Estimated by a model fitted to DFT

## HfZrO4 (space group Pc), mobile interstitial P, q = +1, ordered ferroelectric
surrogate r2SCAN results
diffusion barrier: 1 eV

## bixbyite Sc2O3, vacancy-mediated I_O (V_O partner) in the +3 charge state
ML-predicted HSE06 results
migration barrier: 2.32 eV